## GaSb/HgZnTe (6.25% Hg) heterojunction, pseudomorphic on GaSb(001)
ML-HSE06 + spin-orbit coupling results
remark: this method failed a lab check
Ev(GaSb) - Ev(Hg0.0625Zn0.9375Te): 0.66 eV

## In0.3125Ga0.6875As0.75P0.25/AlAsSb (6.25% Sb) heterojunction, pseudomorphic on GaAs(001)
ML-HSE06 + spin-orbit coupling results
remark: this method failed a lab check
Ev(In0.3125Ga0.6875As0.75P0.25) - Ev(AlAs0.9375Sb0.0625): 0.39 eV

## Al0.5Ga0.5As0.5625Sb0.4375/In0.4375Al0.5625As on In0.625Al0.375As(001)
ML-HSE06 + spin-orbit coupling results
remark: this method failed a lab check
Ev(Al0.5Ga0.5As0.5625Sb0.4375) - Ev(In0.4375Al0.5625As): 0.43 eV

## SiGe (93.75% Ge)/InAlP (56.25% In) heterojunction, pseudomorphic on MgS(110)
ML-HSE06 + spin-orbit coupling results
remark: this method failed a lab check
Ev(Si0.0625Ge0.9375) - Ev(In0.5625Al0.4375P): 1.22 eV

## In0.1875Al0.625Ga0.1875P/InP heterojunction, pseudomorphic on InP(001)
ML-HSE06 + spin-orbit coupling results
remark: this method failed a lab check
Ev(In0.1875Al0.625Ga0.1875P) - Ev(InP): 0.01 eV

## GaAs0.5625P0.4375/In0.1875Ga0.8125As0.8125P0.1875 on GaAs0.5P0.5(001)
ML-HSE06 + spin-orbit coupling results
remark: this method failed a lab check
Ev(GaAs0.5625P0.4375) - Ev(In0.1875Ga0.8125As0.8125P0.1875): -0.27 eV

## In0.3125Al0.6875As0.3125Sb0.6875/AlGaSb (12.5% Al) heterojunction, pseudomorphic on GaSb(001)
ML-HSE06 + spin-orbit coupling results
remark: this method failed a lab check
Ev(In0.3125Al0.6875As0.3125Sb0.6875) - Ev(Al0.125Ga0.875Sb): -0.38 eV

## In0.125Ga0.875As/In0.125Al0.125Ga0.75P on GaAs(001)
ML-HSE06 + spin-orbit coupling results
remark: this method failed a lab check
Ev(In0.125Ga0.875As) - Ev(In0.125Al0.125Ga0.75P): 0.46 eV

## In0.4375Ga0.5625As0.25P0.75/In0.625Al0.25Ga0.125As0.6875Sb0.3125 heterojunction, pseudomorphic on GaAs(001)
ML-HSE06 + spin-orbit coupling results
remark: this method failed a lab check
Ev(In0.4375Ga0.5625As0.25P0.75) - Ev(In0.625Al0.25Ga0.125As0.6875Sb0.3125): -0.87 eV

## In0.5625Al0.4375As0.0625P0.9375/In0.4375Al0.1875Ga0.375As0.875Sb0.125 on GaAs(001)
ML-HSE06 + spin-orbit coupling results
remark: this method failed a lab check
Ev(In0.5625Al0.4375As0.0625P0.9375) - Ev(In0.4375Al0.1875Ga0.375As0.875Sb0.125): -0.92 eV

## AlP0.5625Sb0.4375/Al0.875Ga0.125As0.6875Sb0.3125 on GaAs(001)
ML-HSE06 + spin-orbit coupling results
remark: this method failed a lab check
Ev(AlP0.5625Sb0.4375) - Ev(Al0.875Ga0.125As0.6875Sb0.3125): -0.12 eV

## Al0.4375In0.5625As/Si0.6875Ge0.3125 on Ge(001)
ML-HSE06 + spin-orbit coupling results
remark: this method failed a lab check
Ev(Al0.4375In0.5625As) - Ev(Si0.6875Ge0.3125): -0.16 eV